Estimated by a model fitted to DFT

crystal	functional	remark	work of separation [J/m²]
iridium oxide (100) (P4₂/mnm) on a CoGa(110) (Pm3̄m) substrate	ML-r2SCAN+rVV10	-	2.72
LiPb(112̄0) (R3̄m) on a barium zirconate (110) (Pm3̄m) substrate	ML-r2SCAN+rVV10	this method failed a lab check: work of separation	0.96
alumina(0001) (R3̄c) on a RbYS₂(0001) (R3̄m) substrate	ML-r2SCAN+rVV10	-	0.44
tantalum carbide (100) (Fm3̄m) on a V₃B₄(110) (Immm) substrate	ML-r2SCAN+rVV10	-	3.89
sodium bromide (100) (Fm3̄m) on a cobalt(II) fluoride (110) (P4₂/mnm) substrate	ML-r2SCAN+rVV10	-	0.5
P6/mmm YB2(10-11) on P42/mnm SnO2(100)	ML-r2SCAN+rVV10	this method failed a lab check: work of separation	4.35
Imm2 Cu2SnTe3(010) on P21/m Pt6Si5(001)	ML-r2SCAN+rVV10	-	1.5
scandium trialuminide (100) (Pm3̄m) on a KNdTe₂(101̄1) (R3̄m) substrate	ML-r2SCAN+rVV10	this method failed a lab check: work of separation	0.57